{"formula": "LiY2OsO6", "sg": "P21/c", "case": "(011) surface", "xc": "ML-r2SCAN meta-GGA", "surface energy [J/m2]": 1.23}
{"formula": "hafnium germanate", "sg": "#141", "xc": "ML-r2SCAN meta-GGA", "mean linear thermal expansion at 300 K [ppm/K]": 2.9}
{"formula": "bilayer RhNiTe4", "xc": "ML-r²SCAN+rVV10", "remark": "this method failed a lab check", "work of separation [J/m²]": 0.743}
{"formula": "Gd2NiRu3", "sg": "#166", "case": "(10-14) slab", "xc": "an ML model of the study of adsorption in HSE06 (starting from r²SCAN's structures)", "adsorption energy of F by HSE06 [eV]": -2.10}
{"formula": "melt-quenched amorphous germanium-arsenic-antimony-selenium (31 at.% Ge, 28 at.% As, 21 at.% Sb and 20 at.% Se)", "xc": "ML-r²SCAN+rVV10", "remark": "a learned potential made the glass", "formation energy [eV/atom]": 0.03}
{"formula": "Sc2WO6", "sg": "#13", "xc": "ML-r2SCAN meta-GGA", "estimated band gap [eV]": 3.61}
{"formula": "C14H15NO7", "sg": "#4", "xc": "ML-r²SCAN+rVV10", "mean electron mass [m_e]": 9.8}
{"formula": "β-Al1.5In0.5O3/β-Al0.75In0.5Ga0.75O3 heterostructure, pseudomorphic on β-Al0.5Ga1.5O3(001)", "xc": "an ML model of a dielectric-dependent hybrid with spin–orbit coupling", "remark": "this method failed a lab check", "hole barrier from the first layer into the second [eV]": -0.37}
{"formula": "Ba7CaPd2O12", "sg": "#155", "xc": "ML-r2SCAN meta-GGA", "static permittivity": 17.0}
{"formula": "melt-quenched amorphous Si-Ta-Al-O (cation ratio Si:Ta:Al = 68:16:16)", "xc": "ML-r2SCAN meta-GGA", "remark": "a learned potential made the glass", "formation energy [eV/atom]": -2.94}
{"formula": "amorphous Ti0.8Si0.2O2 on GaP", "xc": "ML-r²SCAN with hybrid band edges", "remark": "a learned potential made the glass; this method failed a lab check", "electron barrier [eV]": 0.40}
{"formula": "Cu2In2I5", "sg": "#33", "case": "paired Cu-on-In and In-on-Cu antisites, charge: 0", "xc": "ML-r2SCAN meta-GGA", "energy to exchange two nearby atoms [eV]": 0.66}
{"formula": "niobium nitride (100)–ML MoSSe (Se side down) interface", "xc": "ML-r²SCAN+rVV10", "unrelaxed work of separation [J/m²]": 0.95}
{"formula": "LiCa2NiN2", "sg": "Pmmm", "case": "B on Li's site", "xc": "ML-HSE06 hybrid DFT", "remark": "further charges may be stable", "transition level above valence band (+1/0) [eV]": 1.20}
{"formula": "amorphous tantalum-nickel-aluminum (60 at.% Ta, 36 at.% Ni and 4 at.% Al)", "xc": "ML-r2SCAN meta-GGA", "remark": "a learned potential made the glass", "formation energy [eV/atom]": -0.05}
{"formula": "FrLiMgS2", "sg": "#15", "xc": "ML-r²SCAN+rVV10", "hole mass [m_e]": 2.21}
{"formula": "Li4PbSnO6", "sg": "C2", "xc": "ML-r2SCAN meta-GGA", "shear modulus [GPa]": 48.0}
{"formula": "YRu2Zn20", "sg": "Fd-3m", "case": "(331) surface", "xc": "ML-r2SCAN meta-GGA", "work function [eV]": 4.11}
{"formula": "VCo9Sb2", "sg": "#123", "xc": "ML-r2SCAN meta-GGA", "bulk modulus [GPa]": 167}
{"formula": "Ru4Si3(001) on lithium hexafluorozirconate (10-11)", "xc": "ML-r²SCAN+rVV10 with HSE06 band edges", "remark": "this method failed a lab check", "electron barrier [eV]": 1.89}
{"formula": "melt-quenched amorphous Ge23.7Mg11.8Ti2.7O56.2N5.6", "xc": "ML-HSE06 hybrid DFT", "remark": "a learned potential made the glass", "estimated gap with tail states [eV]": 4.00}
{"formula": "Pm-3m HfRu(111) on P63/mmc MoSe2(0001)", "xc": "ML-r²SCAN+rVV10", "remark": "this method failed a lab check", "work of separation [J/m²]": 1.58}
{"formula": "Li2InBTe2Se2", "sg": "P43212", "xc": "ML-r2SCAN meta-GGA", "electronic permittivity by r2SCAN": 6.15}
{"formula": "melt-quenched amorphous tantalum-aluminum-nitrogen (67 at.% Ta, 24 at.% Al and 9 at.% N)", "xc": "ML-r2SCAN meta-GGA", "remark": "a learned potential made the glass", "formation energy [eV/atom]": -0.19}